Surrogate-model predictions

Q: What does surrogate r2SCAN+rVV10 give for hexagonal K3P(10-10) with an ε-GaSe(0001) overlayer?
A: The work of separation W_sep is 0.32 J m⁻².

Task: estimate the surrogate r2SCAN+rVV10 result for orthorhombic NiGe(001) with a β-W(100) overlayer.
Answer: work of separation W_sep 3.97 J m⁻²

Q: What does surrogate r2SCAN+rVV10 give for P63/mcm Sc5Si3(0001) on Fm-3m Co2FeAl(111)?
A: The work of separation W_sep is 3.92 J m⁻².

Q: What does surrogate r2SCAN+rVV10 give for Ag(111) on top of MnP-type NiGe(210) (remark: this method has passed no lab check, and failed one on pairs that react)?
A: The work of separation W_sep is 1.88 J m⁻².

Task: estimate the surrogate r2SCAN+rVV10 result for rhombohedral Ba3As2O8(01-15) with a tetragonal TiAl(001) overlayer (remark: this method failed a lab check: work of separation).
Answer: work of separation W_sep 2.36 J m⁻²

Task: estimate the surrogate r2SCAN+rVV10 result for hexagonal Sm(0001) with a cubic HfRu(110) overlayer.
Answer: work of separation W_sep 3.14 J m⁻²

Task: estimate the surrogate r2SCAN+rVV10 result for R-3m Ba3Nb2O8(0001) on R-3m Ba3As2O8(0001).
Answer: work of separation W_sep 1.46 J m⁻²

Task: estimate the surrogate r2SCAN+rVV10 result for cubic BaZrO3(100) with a tetragonal CuAl2(110) overlayer (remark: this method failed a lab check: work of separation).
Answer: work of separation W_sep 1.39 J m⁻²

Q: What does surrogate r2SCAN+rVV10 give for rhombohedral Sb(0001) with a bcc V(111) overlayer?
A: The work of separation W_sep is 2.98 J m⁻².

Q: What does surrogate r2SCAN+rVV10 give for Ga(010) on top of ruthenium diboride-type RuB2(210) (remark: this method has passed no lab check, and failed one on pairs that react)?
A: The work of separation W_sep is 2.4 J m⁻².

Task: estimate the surrogate r2SCAN+rVV10 result for P63/mmc Be(10-10) on Pnma NiSi(111).
Answer: work of separation W_sep 3.34 J m⁻²

Task: estimate the surrogate r2SCAN+rVV10 result for perovskite LaRhO3(100) with an orthorhombic Bi2SiO5(110) overlayer.
Answer: work of separation W_sep 1.49 J m⁻²

Q: What does surrogate r2SCAN+rVV10 give for cubic FeNi3(110) with a TiSi2(021) (Cmcm) overlayer?
A: The work of separation W_sep is 4.35 J m⁻².

Q: What does surrogate r2SCAN+rVV10 give for tetragonal Pr2O2Te(101) with a hexagonal PtSn(10-11) overlayer (remark: this method failed a lab check: work of separation)?
A: The work of separation W_sep is 1.57 J m⁻².

Q: What does surrogate r2SCAN+rVV10 give for Fm-3m TiN(100) on P21/c Co2Al9(001)?
A: The work of separation W_sep is 2.58 J m⁻².

Task: estimate the surrogate r2SCAN+rVV10 result for P4/nmm HfSiS(001) on P213 CoSi(100).
Answer: work of separation W_sep 0.82 J m⁻²